Estimates, from a fitted model

CaH$_{4}$SeO$_{6}$'s room-temperature ML-estimated transverse sound velocity is 2.56 km/s.